Values estimated by a neural network

Ga2IrMnO6 [#33] by ML-r2SCAN+U -> formation energy -1.77 eV/atom
ZrFeIn [Cmmm] by ML-r2SCAN -> formation energy -0.19 eV/atom